Machine-learning estimates, not calculations

According to estimated r2SCAN+rVV10, Al(100) with a ZrSiS(001) overlayer has an ideal work of separation of 0.69 J m-2.